# Output of a DFT surrogate for materials that may not exist (not simulated directly)

ZrCa4N4 in P-1, triclinic, (133) surface plane, from the bulk band edges by ML-hybrid DFT (HSE06) -> valence band maximum below the vacuum level 2.98 eV
Ba5SnTe6 in C2/m, Sb on Te's site by ML-r2SCAN+rVV10 with HSE06 band edges (remark: further charges may be stable) -> acceptor ionization energy (-1/0) 0.84 eV
amorphous In66Ga27Al7 oxide by ML-DFT (r2SCAN) (remark: a learned potential made the glass) -> low-frequency dielectric constant 14.5
ErAu2 on ZnTe(001) by ML-DFT (r2SCAN) -> specific interface energy γi 0.18 J m⁻²
Ba5SrO6 in C2/m, monoclinic, nitrogen on the oxygen site (N_O) by ML-hybrid DFT (HSE06) (remark: further charges may be stable) -> acceptor ionization energy (-1/0) 2.24 eV
1L MoSe2/CoSi2 (110) interface by ML-r2SCAN+rVV10 with HSE06 band edges (remark: this method failed a lab check) -> n-type SBH 0.68 eV
Ge6ZnP4 in P-6m2, hexagonal by ML-DFT (r2SCAN) -> ħω_p 1.91 eV
P2_1/m Bi2In4S9 (001)/R-3c Ga2O3 (10-11) heterojunction, coincidence cell 3 by ML-r2SCAN+rVV10 with HSE06 band edges -> valence band offset of Bi2In4S9 with respect to Ga2O3 2.25 eV
V3Ge in contact with Si (111), with B segregation by ML-DFT (r2SCAN) -> specific interface energy γi 0.44 J m⁻²
RhYO3 in Pnma, orthorhombic, yttrium vacancy hopping, ion charge: 3, path: the easiest by ML-HSE06 on a learned potential's paths -> activation barrier for hopping 2.66 eV
amorphous In60Ga32Sn8 oxide by ML-r2SCAN+rVV10 (remark: a learned potential made the glass) -> density (d) 6.41 g/cm^3
FeNi2F6 in P-42_1m, tetragonal by ML-r2SCAN+U+rVV10 -> bulk modulus K 118 GPa